Surrogate-model predictions

estimated r²SCAN+rVV10 predicts that cubic NiAl(110)/orthorhombic BaB₂Se₆(001) (remark: this method failed a lab check: work of separation) has an ideal work of separation (W_sep) of 0.65 J/m^2.
estimated r²SCAN+rVV10 predicts that PbFCl-type NdSF(001)/thortveitite-type In₂Si₂O₇(110) has an ideal work of separation (W_sep) of 0.98 J/m^2.
estimated r²SCAN+rVV10 gives monoclinic ZnAs₂(100)/rhombohedral NaErS₂(10-14) an ideal work of separation (W_sep) of 0.6 J/m^2.
estimated r²SCAN+rVV10 gives P63/mmc Hf(0001) on P63/mmc AgAlO2(10-10) (remark: this method failed a lab check: work of separation) an ideal work of separation (W_sep) of 3.63 J/m^2.